Estimates for ideal, clean interfaces

According to ML-predicted r2SCAN+rVV10, Pnma YScO3(001) on Pm-3m KMgH3(110) has a work of separation per unit area of 1.99 J m-2.
At the ML-predicted r2SCAN+rVV10 level, RuB2(001) [Pmmn] on TaSb2(001) [C2/m] shows a work of separation per unit area of 3.75 J m-2.
According to ML-predicted r2SCAN+rVV10, SrRuO3(010) [Pnma] on Pt2Si(100) [I4/mmm] has a work of separation per unit area of 2.04 J m-2.
At the ML-predicted r2SCAN+rVV10 level, AuSn(0001) [P63/mmc] on GaN(110) [F-43m] (remark: this method failed a lab check: work of separation) shows a work of separation per unit area of 1.3 J m-2.
At the ML-predicted r2SCAN+rVV10 level, K2Te(111) [Fm-3m] on K2S(111) [Fm-3m] shows a work of separation per unit area of 0.25 J m-2.
At the ML-predicted r2SCAN+rVV10 level, NiSi2(110) [Fm-3m] on Y3Ge5(011) [Fdd2] shows a work of separation per unit area of 1.64 J m-2.
According to ML-predicted r2SCAN+rVV10, the Al(111)–ZrC(001) interface (remark: this method has passed no lab check, and failed one on pairs that react) has an interface separation energy of 2.18 J m-2.
At the ML-predicted r2SCAN+rVV10 level, the Cd(0001)–MoC(10−11) interface (remark: this method has passed no lab check, and failed one on pairs that react) shows an interface separation energy of 2 J m-2.